amorphous As52Al48 oxynitride with 18% N / ML-r²SCAN (remark: a learned potential made the glass) / energy of formation (E<sub>form</sub>) -2.18 eV per atom
a-Se<sub>0.44</sub>Ge<sub>0.21</sub>S<sub>0.15</sub>As<sub>0.11</sub>Ga<sub>0.09</sub> / ML-r²SCAN+D3 (remark: a learned potential made the glass) / energy of formation (E<sub>form</sub>) -0.25 eV per atom
a-Si<sub>0.65</sub>Y<sub>0.18</sub>Al<sub>0.17</sub>O<sub>1.82</sub> / ML-r²SCAN (remark: a learned potential made the glass) / energy of formation (E<sub>form</sub>) -3.10 eV per atom
a-Te<sub>0.73</sub>Sb<sub>0.23</sub>Ge<sub>0.04</sub> / ML-r²SCAN+D3 (remark: a learned potential made the glass) / energy of formation (E<sub>form</sub>) 0.03 eV per atom
a-Sb<sub>0.52</sub>Te<sub>0.37</sub>Se<sub>0.11</sub> / ML-r²SCAN+D3 (remark: a learned potential made the glass) / energy of formation (E<sub>form</sub>) -0.01 eV per atom
amorphous Se89Mg11 oxynitride with 32% N / ML-r²SCAN (remark: a learned potential made the glass) / energy of formation (E<sub>form</sub>) -1.18 eV per atom
a-Al<sub>0.96</sub>Ti<sub>0.04</sub>O<sub>x</sub> / ML-r²SCAN (remark: a learned potential made the glass) / energy of formation (E<sub>form</sub>) -3.10 eV per atom
a-Sc<sub>0.56</sub>Si<sub>0.34</sub>Ti<sub>0.1</sub>O<sub>1.72</sub> / ML-r²SCAN (remark: a learned potential made the glass) / energy of formation (E<sub>form</sub>) -3.33 eV per atom
a-Te<sub>0.76</sub>Ga<sub>0.11</sub>Sb<sub>0.08</sub>Ge<sub>0.05</sub> / ML-r²SCAN+D3 (remark: a learned potential made the glass) / energy of formation (E<sub>form</sub>) -0.03 eV per atom
a-Te<sub>0.35</sub>As<sub>0.33</sub>Se<sub>0.27</sub>Si<sub>0.05</sub> / ML-r²SCAN+D3 (remark: a learned potential made the glass) / energy of formation (E<sub>form</sub>) 0.02 eV per atom
a-Te<sub>0.37</sub>S<sub>0.28</sub>Si<sub>0.24</sub>Ga<sub>0.11</sub> / ML-r²SCAN+D3 (remark: a learned potential made the glass) / energy of formation (E<sub>form</sub>) -0.30 eV per atom
a-Se<sub>0.7</sub>Ge<sub>0.25</sub>As<sub>0.05</sub> / ML-r²SCAN+D3 (remark: a learned potential made the glass) / energy of formation (E<sub>form</sub>) -0.14 eV per atom